Surrogate-model predictions

4H-SiC (P63mc), Co on Si's site next to interstitial O | surrogate HSE06 hybrid DFT | binding energy (positive if they attract) (Co_Si(-1) + O_i(0) → Co_Si–O_i(-1)): 0.94 eV
monoclinic O2Zr, complex formed by a Zr vacancy and Mn in an interstitial position | ML-HSE06 hybrid DFT (remark: shallow levels aren't counted) | transition level above valence band (+2/+1): 1.39 eV